However they are worded, all statements below give machine-learned estimates of the named method's results, not calculations or measurements. Some random noise has been added.

For a system consisting of the first-neighbour pair formed by the Mo-on-Al substitution and the Bi_As substitutional defect in zinc-blende AlAs, the ML-predicted HSE06 binding energy (cost of moving the two defects far apart, all species neutral) is 0.6 eV.
Using ML-predicted HSE06, we find that the neutral-state binding energy for the nearest-neighbour pair of Sn substituting for Ge and the Nb_i defect in quartz-type GeO2 is 1.3 eV.
Evaluating the total vacancy-dopant binding energy for a vacancy decorated with two N and two Ga on adjacent substitutional sites in silicon (remark: all defects neutral) with ML-predicted HSE06 gives 7.3 eV.
Evaluating the dopant segregation energy (best interface site relative to the semiconductor interior, negative if the interface is preferred) for a single Al atom replacing Si at the plane of contact between HfGe and Si(001) (remark: an idealized interface) with ML-predicted r2SCAN gives -1.5 eV.
In this work, the work of separation after relaxation for Pd(111) on C-ended WC(0001) (tungsten carbide structure) with S at a coverage of 0.77 ML trapped beneath the film (remark: this method has passed no lab check, and failed one on pairs that react) at the ML-predicted r2SCAN+rVV10 level is about 1.4 J/m².
Based on ML-predicted r2SCAN, the relaxed separation work (lower of the values for leaving the impurity on the film or on the substrate) for the In(101)/MoSi-ended A15-type Mo3Si(001) interface after the addition of 5.1e14 Cl atoms per square centimetre (remark: not checked against measurements) is estimated at about 0.7 J/m².
We report the ML-predicted r2SCAN work of separation for a film of Pt(111) on Al2SiO5(101) (andalusite structure) with 5.3 atoms/nm² of Al at the interface (remark: not checked against measurements) as 1.4 J/m².
Applied to a substitutional Cd atom immediately neighbouring Ag on a host lattice site in silicon (remark: all defects neutral), ML-predicted HSE06 gives the binding energy as 1.1 eV.
The ML-predicted HSE06 number for the vacancy-dopant cluster binding energy (amount by which the neutral cluster lies below all its isolated neutral parts) of the vacancy-centred Sn4V cluster in germanium is 2.22 eV.
The ML-predicted HSE06 result for the defect-pair binding energy of Ru occupying one Zn site immediately neighbouring the Se monovacancy in zinc-blende ZnSe (remark: all defects neutral) is 1.0 eV.
System: the first-neighbour pair formed by the Si-on-O substitution and Cr occupying one Ge site in rutile GeO2; functional: ML-predicted HSE06; complex binding energy (sum of the two neutral formation energies minus that of the neutral pair): about 0.28 eV.
The interstitial binding energy (relative to the existing neutral cluster and a distant neutral interstitial, positive if bound) for the defect in germanium made by adding one W atom in an interstitial position to the C3V cluster, according to ML-predicted HSE06, is 5.03 eV.
